InAs/AlGaSb (6.25% Al) heterojunction, pseudomorphic on InAs0.3125P0.6875(001)
functional: ML-HSE06 with spin–orbit coupling
remark: this method failed a lab check
hole barrier from the first layer into the second: -0.6 eV

LiInAs2O7 in P-1
functional: ML-DFT-r2SCAN
mean electron effective mass: 0.4 m_e